Neural-network predictions for possibly hypothetical materials.

formula  symmetry  case  functional  remark  result
Rh<sub>4</sub>Ni<sub>4</sub>La<sub>3</sub> (10-10) surface  #164  -  ML-r2SCAN meta-GGA  -  workfunction 2.9 eV
NdHF<sub>10</sub>B<sub>2</sub>  #11  -  ML-r2SCAN meta-GGA  -  total (electronic + ionic) dielectric constant 5.4
C<sub>6</sub>Li<sub>2</sub>Cl<sub>3</sub>OK (3-11) surface  #1  from the bulk band edges  ML-r2SCAN+rVV10  -  valence band maximum below the vacuum level 5.1 eV
interface of β-(Al<sub>0.625</sub>Ga<sub>0.375</sub>)<sub>2</sub>O<sub>3</sub> with β-(Al<sub>0.75</sub>Ga<sub>0.25</sub>)<sub>2</sub>O<sub>3</sub> on β-Ga<sub>2</sub>O<sub>3</sub>(−201)  -  -  an ML model of a dielectric-dependent hybrid with spin–orbit coupling  this method failed a lab check  valence band discontinuity ΔE<sub>v</sub> (positive if higher in β-Al<sub>1.25</sub>Ga<sub>0.75</sub>O<sub>3</sub>) 0.1 eV
Ag<sub>3</sub>IrTi<sub>4</sub>  #123  -  ML-r2SCAN meta-GGA  -  compression modulus 134 GPa
Pd<sub>6</sub>MnSc (102) surface  #123  -  ML-r2SCAN meta-GGA  -  specific surface energy 1.7 J/m2
MnMgGe<sub>2</sub>O<sub>6</sub>  #2  -  ML-HSE06 hybrid DFT  -  electronic dielectric constant 3.3
AlZnAsSe  #160  substitutional fluorine impurity at the selenium site  an ML model of the study of a defect (r2SCAN, against HSE06's band edges)  further charges may be stable  ΔH<sub>f</sub> of the defect at E<sub>F</sub> = E<sub>VBM</sub> + E<sub>g</sub>/2 in its most favorable growth limit 1.8 eV
CaMgBe4Zn2O8  P21/c  -  ML-r2SCAN meta-GGA  -  m<sub>e</sub>* 0.5 m₀
PtCo<sub>2</sub>Zr<sub>2</sub>  #127  single Co ↔ Pt site swap, charge: 0  ML-r2SCAN meta-GGA  -  antisite pair formation energy (nearby sites) 0.6 eV
interface of InGaAs (43.75% In) with aluminum phosphide on Hg<sub>0.3125</sub>Mg<sub>0.6875</sub>S(001)  -  -  ML-HSE06 with spin–orbit coupling  this method failed a lab check  conduction band discontinuity ΔE<sub>c</sub> (positive if higher in AlP) 0.1 eV
Mg<sub>6</sub>Ge<sub>3</sub>B<sub>6</sub>OsRu<sub>23</sub>  #6  -  ML-HSE06 hybrid DFT  -  estimated E<sub>gap</sub> 0.0 eV
Sn<sub>3</sub>Zr<sub>3</sub>ThK<sub>2</sub>O<sub>15</sub>  #111  -  ML-r2SCAN meta-GGA  -  hole effective mass m<sub>h</sub>* 3 m₀
lead(111)/niobium monoboride (111)  -  -  ML-r2SCAN+rVV10  this method failed a lab check  ideal work of separation 1.9 J/m2
copper(001)/yttrium orthosilicate (001)  -  -  ML-r2SCAN+rVV10  this method failed a lab check  ideal work of separation 1.0 J/m2
CuZn<sub>9</sub>Si<sub>2</sub>  #12  -  ML-r2SCAN meta-GGA  -  compression modulus 90 GPa